Approximate values from a learned model for real and hypothetical materials (not simulated directly).

| compound | symmetry | functional | elastic constant (C12) [GPa] |
|---|---|---|---|
| AlPt9V2 | Pbcn | ML-r2SCAN | 200 |
| Ir2Rh3La2 | C2/m | ML-r2SCAN | 131 |